Task: estimate the ML-DFT (r2SCAN) result for non-crystalline In₀.₄₆Sn₀.₄₆W₀.₀₈O₁.₈₅ (remark: a learned potential made the glass).
Answer: dielectric constant κ (static) 16

Task: estimate the ML-DFT (r2SCAN) result for non-crystalline Si₀.₈₁Ti₀.₁₅Al₀.₀₄O₁.₉₈ (remark: a learned potential made the glass).
Answer: dielectric constant κ (static) 4.7

Task: estimate the ML-DFT (r2SCAN) result for non-crystalline Ba₀.₇₄Si₀.₂₆O₁.₂₆ (remark: a learned potential made the glass).
Answer: dielectric constant κ (static) 15

Task: estimate the ML-DFT (r2SCAN) result for non-crystalline Te₀.₈₆Ti₀.₁₄ (remark: a learned potential made the glass).
Answer: dielectric constant κ (static) 34

Q: What does ML-DFT (r2SCAN) give for amorphous P35B26C25H14 at 2.429 g/cm³ (remark: a learned potential made the glass)?
A: The dielectric constant κ (static) is 13.

Task: estimate the ML-DFT (r2SCAN) result for non-crystalline In₀.₄₉La₀.₂₈Si₀.₂₃O₁.₆₁ (remark: a learned potential made the glass).
Answer: dielectric constant κ (static) 16

Q: What does ML-DFT (r2SCAN) give for non-crystalline Lu₀.₅₄Ta₀.₃₅W₀.₁₁O₂.₀₂ (remark: a learned potential made the glass)?
A: The dielectric constant κ (static) is 16.

Task: estimate the ML-DFT (r2SCAN) result for non-crystalline Ta₀.₉Hf₀.₀₇Sc₀.₀₃O₂.₄₄ (remark: a learned potential made the glass).
Answer: dielectric constant κ (static) 19